Machine-learning estimates, not calculations

zinc-blende CdTe (F-43m), substitutional Nb on the Cd site adjacent to the W_Cd substitutional defect / surrogate HSE06 (remark: shallow levels aren't counted) / +3/+2 charge-state transition energy above the VBM 0.39 eV
theta-Al2O3, Si substituting for O with Se on the O sublattice as its nearest neighbour / surrogate HSE06 (remark: shallow levels aren't counted) / thermodynamic +4/+2 level above the valence band 1.8 eV
cubic In2O3, In vacancy with Na substituting for In as its nearest neighbour / estimated HSE06 (remark: shallow levels aren't counted) / E(+1/0) − E_VBM 0.85 eV
m-ZrO2, tellurium substituting for oxygen next to a manganese interstitial / ML-predicted HSE06 (remark: shallow levels aren't counted) / transition level above valence band (+2/+1) 2.66 eV